Surrogate-model predictions

- 4H-SiC, Te-for-C substitution adjacent to a P-for-Si substitution: ML-predicted HSE06 (remark: shallow levels aren't counted) transition level above valence band (0/-1) 3.12 eV
- wurtzite AlN, H interstitial adjacent to an As-for-N substitution: estimated HSE06 (remark: shallow levels aren't counted) transition level above valence band (+1/-1) 3.37 eV
- bixbyite In2O3 (space group Ia-3), Mg on In's site next to interstitial vanadium (V, which isn't a vacancy): estimated HSE06 (remark: shallow levels aren't counted) transition level above valence band (+2/+1) 2.52 eV
- cubic Sc2O3 (space group Ia-3), Ag on Sc's site next to interstitial Fe: surrogate HSE06 (remark: shallow levels aren't counted) transition level above valence band (+2/+1) 1.21 eV
- diamond (C), substitutional Si atom adjacent to a substitutional Sb atom: ML-HSE06 (remark: shallow levels aren't counted) transition level above valence band (+1/-1) 5.03 eV
- ferroelectric orthorhombic HfO2, Mg-for-Hf substitution adjacent to an In-for-Hf substitution: ML-HSE06 (remark: shallow levels aren't counted) transition level above valence band (0/-1) 1.02 eV
- sapphire (Al2O3), Sn-for-Al substitution adjacent to a C-for-O substitution: ML-HSE06 (remark: shallow levels aren't counted) transition level above valence band (+3/+1) 2.46 eV
- rutile TiO2, La-for-Ti substitution adjacent to a Ca-for-Ti substitution: estimated HSE06 (remark: shallow levels aren't counted) transition level above valence band (-1/-3) 0.74 eV
- m-ZrO2, Cu interstitial adjacent to a Zr vacancy: ML-predicted HSE06 (remark: shallow levels aren't counted) transition level above valence band (-1/-2) 1.8 eV
- c-Si, Na interstitial adjacent to the Fe interstitial: ML-estimated HSE06 (remark: shallow levels aren't counted) transition level above valence band (+2/+1) 0.33 eV
- h-BN (space group P63/mmc), C on B's site next to K on B's site: ML-estimated HSE06 (remark: shallow levels aren't counted) transition level above valence band (-1/-2) 5.53 eV
- MgO (space group Fm-3m), Be on Mg's site next to Sc on Mg's site: estimated HSE06 (remark: shallow levels aren't counted) transition level above valence band (+2/+1) 0.04 eV
- HfSiO4 (space group I41/amd), K on Si's site next to Zr on Hf's site: ML-HSE06 (remark: shallow levels aren't counted) transition level above valence band (-1/-2) 2.63 eV
- cubic Y2O3, Nb-for-Y substitution adjacent to a Mg-for-Y substitution: ML-predicted HSE06 (remark: shallow levels aren't counted) transition level above valence band (0/-1) 4.44 eV
- Si2N2O (space group Cmc21), Hf-for-Si substitution adjacent to a C-for-N substitution: ML-predicted HSE06 (remark: shallow levels aren't counted) transition level above valence band (+2/+1) 0.03 eV
- HfZrO4 (space group Pc), Li-for-Zr substitution adjacent to a Fe-for-Hf substitution, ordered alloy phase: ML-estimated HSE06 (remark: shallow levels aren't counted) transition level above valence band (-4/-5) 3.81 eV